HfNb24CrCo3Cu11 [C2/m] / ML-r2SCAN / cohesive energy 5.49 eV per atom
UMnO4 [P2/m], at 300 K / ML-r2SCAN+rVV10 / 50% thermal conductivity accumulation frequency 64.2 cm-1
C$_{12}$H$_{12}$N$_2$O$_8$Te [P$\bar{1}$, #2] / ML-r2SCAN + spin-orbit coupling / VB spin-splitting coefficient α 0.0000 eV Å
CaCoO$_2$ [P2$_1$/m, #11] / ML-r2SCAN+U / phonon free energy at 298 K 27 meV atom⁻¹
Cs$_2$HfO$_3$ [Cmcm, #63] / ML-HSE06 / electronic polarisability 12.5 Å³ per formula unit
CuLa$_5$S$_8$ [P$\bar{1}$, #2] / ML-r2SCAN shifted to the HSE06 gap / birefringence Δn at 589 nm 0.093
Cl$_4$FrIMgSn [P$\bar{4}$, #81] / ML-r2SCAN+rVV10 shifted to the HSE06 gap / long-wavelength Δn 0.089
Ti5Cu4 [P-3m1] / ML-r2SCAN / maximum local magnetic moment 0.74 μ_B
BaPdZn$_2$ [R$\bar{3}$m, #166] / ML-r2SCAN / Im ε$_{inter}$ at ħω = 2 eV 8.8
CaI$_2$·2H$_2$O [C2/m, #12] / ML-r2SCAN + spin-orbit coupling / conduction-band spin splitting Δ$_c$ 0.0 meV
Au$_2$MgPd$_2$Y [P31m, #157] / ML-r2SCAN / Im ε$_{inter}$ at ħω = 2 eV 11.9
Al$_2$In$_3$Rb [Pnma, #62] / ML-r2SCAN / Im ε$_{inter}$ at ħω = 1.5 eV 38.8
Mn$_3$Ni$_3$O$_{16}$Te$_2$ [Cm, #8] / ML-r2SCAN+U shifted to the HSE06 gap / birefringence Δn at 589 nm 0.36
MnO$_5$YZn [P2$_1$/c, #14] / ML-r2SCAN+U shifted to the HSE06 gap / photon energy hν at the 1 per micron onset of direct absorption 2.36 eV
Sn$_8$Y$_3$ [Immm, #71] / ML-r2SCAN / ρλ 20.1 ×10⁻¹⁶ Ω m²
MgSc11Mn11ZnIr2 [P3m1] / ML-r2SCAN / plasma frequency along the direction where it is lowest 0.88 eV
Au$_{14}$Ca$_6$Ga$_{24}$SnZr$_9$ [C2/m, #12] / ML-r2SCAN / universal anisotropy 0.33
Al$_3$Fe$_3$GaSrZn [I4mm, #107] / ML-r2SCAN / phonon free energy at 1000 K -353 meV atom⁻¹
La5MgAg3Mo [P3m1] / ML-r2SCAN / plasma frequency along the direction where it is highest 2.54 eV
IrNa$_4$O$_5$ [I4, #79] / ML-r2SCAN / energy separation to the next valence band of the same spin 0.009 eV
Pd4DySi3 [#123] / ML-r2SCAN / lowest volume plasmon energy E$_p$ 16.6 eV
Au$_3$Ba$_3$Ir$_3$LiMg [P$\bar{3}$m1, #164] / ML-r2SCAN / estimated band gap with SOC 0.00 eV
Sm2OSF2 [P6_3/m], 300 K / ML-r2SCAN / 4ph percentage of the scattering rate of heat-carrying modes 3.65
Ca9Ag2As2WS9 [P21/c] / ML-r2SCAN+rVV10 and r2SCAN / electron polaron effective mass 1.10 m_0